ML-r2SCAN+rVV10 gives amorphous In<sub>2</sub>O<sub>3</sub>–SiO<sub>2</sub> (51.5 mol% In<sub>2</sub>O<sub>3</sub>, 48.5 mol% SiO<sub>2</sub>) (remark: a learned potential made the glass) a Young modulus of 93 GPa.
ML-DFT (r2SCAN) gives the (30-32) face of hexagonal V<sub>3</sub>Fe<sub>5</sub>C [P-62m, hexagonal] an electron work function of 4.18 eV.
ML-r2SCAN+rVV10 with HSE06 band edges predicts that a H vacancy defect in triclinic C<sub>12</sub>H<sub>12</sub>Cl<sub>2</sub>CaN<sub>2</sub>O<sub>2</sub> [P-1, triclinic] (remark: further charges may be stable) has a (+1/0) CTL above the VBM of 1.83 eV.
ML-DD-RSH-CAM gives C at the P position in tetragonal Cu<sub>4</sub>SiP<sub>8</sub> [I4<sub>1</sub>/a, tetragonal] (remark: further charges may be stable) an acceptor ionization energy (0/−1) of 0.16 eV.